Predictions of a model fitted to DFT for possibly hypothetical materials

## Rb2Mo3O7 in P-1, calculated at 300 K
ML-DFT-r2SCAN results
median τ of heat-carrying phonons: 7 ps

## Ba3ScAs3 in P2_1/c, calculated at 300 K
ML-r²SCAN+rVV10 results
median τ of heat-carrying phonons: 11 ps

## CaBiGaO4 in I4mm, at 300 K
ML-DFT-r2SCAN results
median τ of heat-carrying phonons: 4 ps

## Ba3Sr3Ge2O2 in Fmm2, at 300 K
ML-r²SCAN+rVV10 results
median τ of heat-carrying phonons: 3.9 ps

## calcium selenate (CaSeO4) in P2/c, calculated at 300 K
ML-r²SCAN+U results
median τ of heat-carrying phonons: 2.8 ps

## InGaNi2Ge2O9 in P21, at 300 K
ML-r²SCAN+U results
median τ of heat-carrying phonons: 18 ps

## Cu3TaTe2S2 in Cmm2, calculated at 300 K
ML-DFT-r2SCAN results
median τ of heat-carrying phonons: 41 ps

## CsSnP in P6_3mc, calculated at 300 K
ML-r²SCAN+rVV10 results
median τ of heat-carrying phonons: 18 ps